All values below are estimates from a machine-learned model of what the named method would give, not calculations or measurements. Some random noise has been added.

What does ML-estimated HSE06 give for the defect-pair binding energy of substitutional Sc on the Si site paired with H on the Si sublattice at nearest-neighbour distance in Si (remark: all defects neutral)? 3.1 eV.
Next is the first-neighbour pair formed by the Si monovacancy and Fe substituting for Ge in SiGe, ordered as zinc blende (the real alloy is random), where ML-estimated HSE06 puts the pair binding energy (neutral charge states, negative if unbound) at 2.1 eV.
In the case of Si (Fd-3m) containing the Mn interstitial attached to the vacancy-centred Te4V cluster, the attachment energy (one extra neutral interstitial joining a neutral cluster, positive if bound) from ML-estimated HSE06 is 0.4 eV.
When substitutional Re immediately neighbouring the Li interstitial in Ge (Fd-3m) is treated with ML-estimated HSE06, the defect-pair binding energy (all species neutral, positive for attraction) is 1.0 eV.
We report the ML-estimated HSE06 binding energy (neutral pair relative to its separate neutral parts, positive if bound) for a defect pair in SiGe, ordered as zinc blende (the real alloy is random) with substitutional N on the Si site next to vanadium occupying one Ge site as 2.4 eV.
